Estimated by a model fitted to DFT

ML-predicted r²SCAN+rVV10 run on dicobalt boride (110)/AgYTe₂ (001) interface (remark: this method failed a lab check: work of separation) finished: W_sep = 2.05 J/m2
ML-predicted r²SCAN+rVV10 run on Ru(0001) on Al-ended Ti3AlC2(0001) (312 MAX structure) (remark: this method has passed no lab check, and failed one on pairs that react) finished: W_sep = 4.5 J/m2
ML-predicted r²SCAN+rVV10 run on PtCoO₂ (0001)/potassium bismuthide (0001) interface (remark: this method failed a lab check: work of separation) finished: W_sep = 2.17 J/m2
ML-predicted r²SCAN+rVV10 run on strontium telluride (100)/Sr₂Sn (100) interface finished: W_sep = 0.49 J/m2
ML-predicted r²SCAN+rVV10 run on P-62m TaN(10-11) on I4/mmm Mn2Au(110) finished: W_sep = 2.59 J/m2
ML-predicted r²SCAN+rVV10 run on titanium aluminum carbide 312 (0001)/LuIr₂ (111) interface finished: W_sep = 5.63 J/m2
ML-predicted r²SCAN+rVV10 run on gold (110)/diplatinum silicide (100) interface finished: W_sep = 3.01 J/m2
ML-predicted r²SCAN+rVV10 run on P-3m1 Ta2C(01-11) on P-4m2 Ga2AsP(001) [zincblende (100)] (remark: this method failed a lab check: work of separation) finished: W_sep = 2.23 J/m2
ML-predicted r²SCAN+rVV10 run on Al(001) on ZrC(001) (rock salt structure) (remark: this method has passed no lab check, and failed one on pairs that react) finished: W_sep = 2.21 J/m2
ML-predicted r²SCAN+rVV10 run on Pm-3m ScRh3(111) on Pnma BaBr2(001) (remark: this method failed a lab check: work of separation) finished: W_sep = 0.94 J/m2
ML-predicted r²SCAN+rVV10 run on titanium digermanide (010)/Ni₂In₃ (0001) interface finished: W_sep = 1.86 J/m2
ML-predicted r²SCAN+rVV10 run on actinium dihydride (111)/Co₂Al₉ (101) interface finished: W_sep = 1.69 J/m2